Approximate values: calculated results with some random noise added.

The approximate HSE prediction for the metastable (-1/-2) defect level below the bottom of the conduction band of the Si_Hf–Sr_Hf complex in baddeleyite-type hafnium oxide is 4.22 eV.
For reference, the approximate HSE metastable (0/-1) defect level below the bottom of the conduction band for the B_Si–H_i complex in orthorhombic disilicon dinitride oxide (Si2N2O) (Cmc21) is 0.21 eV.
Evaluating the metastable (-2/-3) defect level below the bottom of the conduction band for the C_O–Ta_Hf complex in monoclinic HZO (HfZrO4) (Pc, ordered alloy) with approximate HSE gives about 0.42 eV.
The approximate HSE metastable (-3/-4) defect level below the bottom of the conduction band for the Ge_La–Si_La complex in hexagonal lanthanum oxide (P-3m1) (remark: some electrons of Ge_La–Si_La(-4) may be the host's own; Ge_La–Si_La(-4) may not be converged; the host may rearrange around Ge_La–Si_La(-4)) is about 1.50 eV.
The approximate HSE prediction for the metastable (0/-1) defect level below the bottom of the conduction band of the Zr_La–v_La complex in hexagonal lanthanum oxide (remark: the host may rearrange around Zr_La–v_La(0)) is about 3.30 eV.
Approximate HSE metastable (+1/0) defect level below the bottom of the conduction band for the Li_Zn–v_O complex in monoclinic IGZO (InGaZnO4) (P2/m, ordered alloy): about 0.36 eV.
The predicted metastable (0/-1) defect level below the bottom of the conduction band for the F_O–P_Si complex in sinoite (disilicon dinitride oxide), using approximate HSE, is about 1.27 eV.
For a v_O center in tetragonal zirconium silicate (ZrSiO4) (I41/amd), the approximate HSE metastable (+1/0) defect level below the bottom of the conduction band is about 3.2 eV.
The value we adopt for the approximate HSE metastable (+3/+2) defect level below the bottom of the conduction band of the Cd_Ga–P_N complex in hexagonal gallium nitride (remark: Cd_Ga–P_N can rearrange into a lower defect) is about 2.1 eV.
For the In_Hf–Li_i complex in baddeleyite-type hafnium oxide, the metastable (0/-1) defect level below the bottom of the conduction band at the approximate HSE level of theory is -0.07 eV.
We report the approximate HSE metastable (+3/+2) defect level below the bottom of the conduction band for the C_N–v_Ga complex in wurtzite gallium nitride (remark: C_N–v_Ga(+2) can rearrange into a lower defect; C_N–v_Ga can rearrange into a lower defect) as about 3.05 eV.
